{"compound": "In0.8125Al0.1875As/In0.5Ga0.5As0.5625Sb0.4375 on In0.875Al0.125As(001)", "method": "ML-HSE06 + SOC", "remark": "this method failed a lab check", "valence band lineup (In0.8125Al0.1875As measured from In0.5Ga0.5As0.5625Sb0.4375) [eV]": -0.5}
{"compound": "InAlSb (In content 31.25%)/InAlSb (In content 25%) interface, coherently strained to (001)-oriented GaSb", "method": "ML-HSE06 + SOC", "remark": "this method failed a lab check", "valence band lineup (In0.3125Al0.6875Sb measured from In0.25Al0.75Sb) [eV]": 0.1}